Properties predicted by machine learning:

We ran ML-r²SCAN on Nb₂Co₂InSb (niobium cobalt indium antimonide) in I4̄2d, tetragonal (at T = 300 K) and found that its cutoff frequency for 50% of the phonon heat transport is 79.9 1/cm.
When ScTi₄Al₃O₁₄ (scandium titanium aluminum oxide) in R3, rhombohedral (at T = 300 K) is calculated with ML-r²SCAN, the cutoff frequency for 50% of the phonon heat transport is 84.8 1/cm.
When Ca₂Hf₇O₁₆ (calcium hafnium oxide) in R3̄, rhombohedral (at T = 300 K) is calculated with ML-r²SCAN, the cutoff frequency for 50% of the phonon heat transport is 57.5 1/cm.
We ran ML-r2SCAN+rVV10 on K6Ca2ZnBi4 in P21/c (at 300 K) and found that its cutoff frequency for 50% of the phonon heat transport is 18.7 1/cm.
When WMo3Se4O4 in P3m1 (at 300 K) is calculated with ML-r2SCAN+rVV10, the cutoff frequency for 50% of the phonon heat transport is 84.5 1/cm.
We ran ML-r2SCAN+rVV10 on Rb₆CoS₄ (rubidium cobalt sulfide) in P6₃mc, hexagonal (at T = 300 K) and found that its cutoff frequency for 50% of the phonon heat transport is 26.1 1/cm.
We ran ML-r²SCAN on HgAl₂Te₄ (mercury aluminum telluride) in Fd3̄m, cubic (at T = 300 K) and found that its cutoff frequency for 50% of the phonon heat transport is 27.0 1/cm.
We ran ML-r2SCAN+rVV10 on thallium bismuth telluride (TlBiTe₂) in R3̄m, rhombohedral (at T = 300 K) and found that its cutoff frequency for 50% of the phonon heat transport is 29.5 1/cm.
We ran ML-r2SCAN+U on SbVAsO₆ in P4₂nm, tetragonal (at T = 300 K) and found that its cutoff frequency for 50% of the phonon heat transport is 94 1/cm.
When K2SrSi2O6 in C2/m (at 300 K) is calculated with ML-r²SCAN, the cutoff frequency for 50% of the phonon heat transport is 67.7 1/cm.
When CeSbTe₃ in Pnma, orthorhombic (at T = 300 K) is calculated with ML-r2SCAN+rVV10, the cutoff frequency for 50% of the phonon heat transport is 31.6 1/cm.
We ran ML-r2SCAN+U on Na₆Fe₈PtO₁₆ (sodium iron platinum oxide) in Amm2, orthorhombic (at T = 300 K) and found that its cutoff frequency for 50% of the phonon heat transport is 62.9 1/cm.
We ran ML-r²SCAN on CrAgSiSe₄ in Imma, orthorhombic (at T = 300 K) and found that its cutoff frequency for 50% of the phonon heat transport is 33.8 1/cm.
When Sr₂S₃ (strontium sulfide) in I4₁md, tetragonal (at T = 300 K) is calculated with ML-r2SCAN+rVV10, the cutoff frequency for 50% of the phonon heat transport is 49.6 1/cm.
We ran ML-r2SCAN+rVV10 on manganese phosphorus trisulfide (MnPS₃) in P2₁/c, monoclinic (at T = 300 K) and found that its cutoff frequency for 50% of the phonon heat transport is 42.7 1/cm.
We ran ML-r2SCAN+U on GaFeNiZnO₅ in Pm, monoclinic (at T = 300 K) and found that its cutoff frequency for 50% of the phonon heat transport is 65.5 1/cm.